Machine-learning estimates, not calculations

At the ML-predicted r²SCAN+rVV10 level, SrPd2(111) [Fd-3m] on MgF2(101) [P4_2/mnm] (remark: this method failed a lab check: work of separation) shows an ideal work of separation of 0.8 J/m².
At the ML-predicted r²SCAN+rVV10 level, Mn3Ga(001) [I4/mmm] on In(101) [I4/mmm] shows an ideal work of separation of 2.25 J/m².